# Learned estimates of DFT results

## amorphous BiMgN (atomic ratio Bi:Mg:N = 42:33:25, density 2.502 g/cm³)
ML-DFT-r2SCAN results
remark: a learned potential made the glass
static dielectric constant: 21

## amorphous Ti–Al–Nb–O (20 at.% Ti, 12.6 at.% Al, 2.5 at.% Nb and 65 at.% O)
ML-DFT-r2SCAN results
remark: a learned potential made the glass
static dielectric constant: 21

## amorphous CaSeS (atomic ratio Ca:Se:S = 50:38:12)
ML-DFT-r2SCAN results
remark: a learned potential made the glass
static dielectric constant: 14

## amorphous BN (atomic ratio B:N = 51:49, density 2.735 g/cm³)
ML-DFT-r2SCAN results
remark: a learned potential made the glass
static dielectric constant: 8

## amorphous B75Mg25 oxynitride with 39% N
ML-DFT-r2SCAN results
remark: a learned potential made the glass
static dielectric constant: 6.2

## amorphous Zn–Ga–Si–O (22.1 at.% Zn, 16.1 at.% Ga, 5.2 at.% Si and 56.6 at.% O)
ML-DFT-r2SCAN results
remark: a learned potential made the glass
static dielectric constant: 11

## amorphous Si65Na28Ti7 oxide
ML-DFT-r2SCAN results
remark: a learned potential made the glass
static dielectric constant: 5.7

## amorphous Ti–Si–Al–La–O (17.2 at.% Ti, 7.4 at.% Si, 5.3 at.% Al, 5.3 at.% La and 64.9 at.% O)
ML-DFT-r2SCAN results
remark: a learned potential made the glass
static dielectric constant: 17

## amorphous Hf35Mg24Ca22Si19 oxide
ML-DFT-r2SCAN results
remark: a learned potential made the glass
static dielectric constant: 13

## amorphous Hf–Si–In–O (16.2 at.% Hf, 15.2 at.% Si, 2.4 at.% In and 66.3 at.% O)
ML-DFT-r2SCAN results
remark: a learned potential made the glass
static dielectric constant: 10

## amorphous SnSbSe (atomic ratio Sn:Sb:Se = 32:20:48)
ML-DFT-r2SCAN results
remark: a learned potential made the glass
static dielectric constant: 35

## amorphous GePTe (atomic ratio Ge:P:Te = 53:35:12)
ML-DFT-r2SCAN results
remark: a learned potential made the glass
static dielectric constant: 25